Estimates for ideal, clean interfaces

Crystal, Theory, Separation work [J/m²]
rhombohedral PdCoO2 (01-15) with a tetragonal NbAs (001) overlayer, ML-estimated r2SCAN+rVV10, 3.98